Estimated by a model fitted to DFT

Compound & Space group & Case & Theory & Result \\
\hline
ordered Hf$_{0.5}$Zr$_{0.5}$O$_{2}$ & Pc & germanium–bromine defect pair ($\mathrm{Ge_{Zr}}$–$\mathrm{Br_{O}}$), compositionally ordered alloy & estimated HSE & binding energy (positive = bound) for ($\mathrm{Br_{O}}$–$\mathrm{Ge_{Zr}}$)[4+] from $\mathrm{Br_{O}}$[3+] + $\mathrm{Ge_{Zr}}$[+] 0.6 eV \\
alpha-quartz silica & P3$_{2}$21 & lithium–chromium defect pair ($\mathrm{Li_{i}}$–$\mathrm{Cr_{i}}$) & estimated HSE & binding energy (positive = bound) for neutral defects 2.16 eV \\
m-zirconia & - & iron–carbon defect pair ($\mathrm{Fe_{i}}$–$\mathrm{C_{O}}$) & surrogate HSE & binding energy (positive = bound) for ($\mathrm{C_{O}}$–$\mathrm{Fe_{i}}$)[4+] from $\mathrm{C_{O}}$[3+] + $\mathrm{Fe_{i}}$[+] 0.25 eV \\
wurtzite ZnO & P63mc & B on Zn's site next to Sn on Zn's site & ML-estimated HSE & binding energy (positive = bound) for ($\mathrm{B_{Zn}}$–$\mathrm{Sn_{Zn}}$)[3+] from $\mathrm{B_{Zn}}$[+] + $\mathrm{Sn_{Zn}}$[2+] -0.62 eV \\
rock-salt magnesium oxide & - & tellurium–phosphorus defect pair ($\mathrm{Te_{O}}$–$\mathrm{P_{O}}$) & surrogate HSE & binding energy (positive = bound) for Fermi level in the middle of the gap 0.46 eV \\
h-boron nitride & - & tin–aluminum defect pair ($\mathrm{Sn_{B}}$–$\mathrm{Al_{B}}$) & estimated HSE & binding energy (positive = bound) for Fermi level at the conduction band minimum -0.09 eV \\
diamond cubic silicon & Fd-3m & defect pair of vanadium in an interstitial position and palladium on a lattice site & ML-estimated HSE & binding energy (positive = bound) for neutral defects 1.6 eV \\
anatase titanium dioxide & I4$_{1}$/amd & oxygen–vacancy defect pair ($\mathrm{O_{i}}$–$\mathrm{v_{Ti}}$) & surrogate HSE & binding energy (positive = bound) for Fermi level at the host's own trapped hole's level 1.65 eV \\
ZB gallium arsenide & - & defect pair of vanadium in an interstitial position and tantalum on the gallium site & surrogate HSE & binding energy (positive = bound) for neutral defects 0.66 eV \\
hexagonal gallium nitride & - & titanium–beryllium defect pair ($\mathrm{Ti_{Ga}}$–$\mathrm{Be_{Ga}}$) & ML-HSE & binding energy (positive = bound) for Fermi level at the conduction band minimum 0.25 eV \\
rhombohedral LaAlO3 & R-3c & B on La's site next to Ge on Al's site & surrogate HSE & binding energy (positive = bound) for neutral defects 0.66 eV \\
argutite (germanium dioxide) & - & zinc–lithium defect pair ($\mathrm{Zn_{Ge}}$–$\mathrm{Li_{Ge}}$) & ML-estimated HSE & binding energy (positive = bound) for ($\mathrm{Li_{Ge}}$–$\mathrm{Zn_{Ge}}$)[5-] from $\mathrm{Li_{Ge}}$[3-] + $\mathrm{Zn_{Ge}}$[2-] -2.2 eV \\
zinc-blende ZnS & F-43m & cobalt–lutetium defect pair ($\mathrm{Co_{i}}$–$\mathrm{Lu_{Zn}}$) & ML-estimated HSE & binding energy (positive = bound) for Fermi level at the conduction band minimum 0.76 eV \\
cubic gallium antimonide & - & oxygen–copper defect pair ($\mathrm{O_{Sb}}$–$\mathrm{Cu_{Ga}}$) & ML-HSE & binding energy (positive = bound) for ($\mathrm{Cu_{Ga}}$–$\mathrm{O_{Sb}}$)[0] from $\mathrm{Cu_{Ga}}$[-] + $\mathrm{O_{Sb}}$[+] 0.75 eV \\
α-Al2O3 & R-3c & O on Al's site next to a vacancy of O & surrogate HSE & binding energy (positive = bound) for neutral defects 3.14 eV \\
wurtzite AlN & P63mc & Mg on Al's site next to Sr on Al's site & estimated HSE & binding energy (positive = bound) for ($\mathrm{Mg_{Al}}$–$\mathrm{Sr_{Al}}$)[+] from $\mathrm{Mg_{Al}}$[0] + $\mathrm{Sr_{Al}}$[+] 0.68 eV \\
4H-silicon carbide & P6$_{3}$mc & defect pair of vanadium in an interstitial position and nickel in an interstitial position & ML-estimated HSE & binding energy (positive = bound) for ($\mathrm{Ni_{i}}$–$\mathrm{vanadium_{i}}$)[-] from $\mathrm{Ni_{i}}$[-] + $\mathrm{vanadium_{i}}$[0] 1.3 eV \\
diamond (carbon) & - & silicon–nitrogen defect pair ($\mathrm{Si_{C}}$–$\mathrm{N_{C}}$) & ML-HSE & binding energy (positive = bound) for neutral defects 1 eV \\
cubic scandium oxide & Ia-3 & copper–gallium defect pair ($\mathrm{Cu_{i}}$–$\mathrm{Ga_{Sc}}$) & surrogate HSE & binding energy (positive = bound) for ($\mathrm{Ga_{Sc}}$–$\mathrm{Cu_{i}}$)[2+] from $\mathrm{Ga_{Sc}}$[0] + $\mathrm{Cu_{i}}$[2+] 0.49 eV \\
monoclinic HfO2 & P21/c & vacancy of Hf next to interstitial Cr & surrogate HSE & binding energy (positive = bound) for ($\mathrm{v_{Hf}}$–$\mathrm{Cr_{i}}$)[+] from $\mathrm{v_{Hf}}$[2-] + $\mathrm{Cr_{i}}$[3+] 5.08 eV \\
A-type lanthanum oxide & - & manganese–copper defect pair ($\mathrm{Mn_{i}}$–$\mathrm{Cu_{La}}$) & estimated HSE & binding energy (positive = bound) for ($\mathrm{Cu_{La}}$–$\mathrm{Mn_{i}}$)[5+] from $\mathrm{Cu_{La}}$[0] + $\mathrm{Mn_{i}}$[5+] 1.66 eV \\
cubic Y2O3 & Ia-3 & vacancy of Y next to interstitial Li & estimated HSE & binding energy (positive = bound) for Fermi level in the middle of the gap 2.41 eV \\
2H-molybdenum disulfide & P6$_{3}$/mmc & strontium–oxygen defect pair ($\mathrm{Sr_{Mo}}$–$\mathrm{O_{S}}$) & estimated HSE & binding energy (positive = bound) for ($\mathrm{O_{S}}$–$\mathrm{Sr_{Mo}}$)[0] from $\mathrm{O_{S}}$[0] + $\mathrm{Sr_{Mo}}$[0] 1.18 eV \\
diamond-cubic Ge & Fd-3m & Bi on Ge's site next to Te on Ge's site & surrogate HSE & binding energy (positive = bound) for neutral defects 0.33 eV \\
beta-silicon nitride & P6$_{3}$/m & beryllium–boron defect pair ($\mathrm{Be_{Si}}$–$\mathrm{B_{Si}}$) & ML-predicted HSE & binding energy (positive = bound) for ($\mathrm{B_{Si}}$–$\mathrm{Be_{Si}}$)[3-] from $\mathrm{B_{Si}}$[-] + $\mathrm{Be_{Si}}$[2-] -1.24 eV \\
β-gallium oxide & - & nitrogen–tungsten defect pair ($\mathrm{N_{i}}$–$\mathrm{W_{Ga}}$) & estimated HSE & binding energy (positive = bound) for Fermi level at the conduction band minimum 0.67 eV \\
CuAu-type In$_{0.5}$Ga$_{0.5}$As & - & rhenium–calcium defect pair ($\mathrm{Re_{Ga}}$–$\mathrm{Ca_{Ga}}$), compositionally ordered alloy & estimated HSE & binding energy (positive = bound) for Fermi level at the valence band maximum 0.54 eV \\
2H-WS2 & P63/mmc & Ni on W's site next to a vacancy of S & estimated HSE & binding energy (positive = bound) for ($\mathrm{Ni_{W}}$–$\mathrm{v_{S}}$)[2-] from $\mathrm{Ni_{W}}$[-] + $\mathrm{v_{S}}$[-] 0.54 eV \\
zinc-blende indium phosphide & F-43m & gallium–gallium defect pair ($\mathrm{Ga_{P}}$–$\mathrm{Ga_{In}}$) & surrogate HSE & binding energy (positive = bound) for ($\mathrm{Ga_{In}}$–$\mathrm{Ga_{P}}$)[-] from $\mathrm{Ga_{In}}$[0] + $\mathrm{Ga_{P}}$[-] 0.3 eV \\
wurtzite BeO & P63mc & Zn on Be's site next to interstitial Cr & surrogate HSE & binding energy (positive = bound) for neutral defects 0.87 eV \\
bixbyite indium oxide & Ia-3 & germanium–barium defect pair ($\mathrm{Ge_{In}}$–$\mathrm{Ba_{In}}$) & estimated HSE & binding energy (positive = bound) for neutral defects 2.59 eV \\
InGaZnO4 & P2/m & Al on Zn's site next to Hf on Ga's site, an ordered alloy & surrogate HSE & binding energy (positive = bound) for Fermi level in the middle of the gap -0.22 eV \\